Values estimated by a neural network for real and hypothetical materials (not simulated directly).

Calculations on a neutral Ge vacancy in Zr5Ge2C3 in R-3m with ML-r²SCAN yield a change of the net moment by a vacancy of 0.000 μB.
Calculations on a neutral N vacancy in La$_4$AsN$_2$ in Cmcm with ML-r²SCAN yield a change of the net moment by a vacancy of 0.001 μB.
With ML-HSE06, we obtain for a neutral O vacancy in Mg6BiFeO8 in P2 a change of the net moment by a vacancy of 0.005 μB.
With ML-r2SCAN+rVV10, we obtain for a neutral Ag vacancy in Ag$_2$ZnSiTe$_3$Se in Cm a change of the net moment by a vacancy of -0.001 μB.
Calculations on a neutral O vacancy in Ba$_2$SnO$_4$ in Cmce with ML-r²SCAN yield a change of the net moment by a vacancy of 0.001 μB.
With ML-r2SCAN+rVV10, we obtain for a neutral Se vacancy in Hg$_3$Ag$_8$Se$_{16}$ in P$\bar{3}$m1 a change of the net moment by a vacancy of 0.001 μB.
With ML-r²SCAN, we obtain for a neutral N vacancy in Zn16CoSb15N32 in P1 a change of the net moment by a vacancy of 0.011 μB.
Calculations on a neutral S vacancy in BiCu$_2$SbS$_4$ in P2$_1$/m with ML-r²SCAN yield a change of the net moment by a vacancy of 0.001 μB.
With ML-r2SCAN+rVV10, we obtain for a neutral Cu vacancy in KCu2Te2 in I4/mmm a change of the net moment by a vacancy of -0.002 μB.
With ML-r²SCAN, we obtain for a neutral Cs vacancy in CsIr$_2$B$_2$ in Fddd a change of the net moment by a vacancy of -0.001 μB.
Calculations on a neutral O vacancy in PbAs$_2$O$_7$ in C2 with ML-r²SCAN yield a change of the net moment by a vacancy of 0.001 μB.
With ML-r²SCAN, we obtain for a neutral O vacancy in K$_7$Zn$_8$O$_{24}$ in R3m a change of the net moment by a vacancy of -0.075 μB.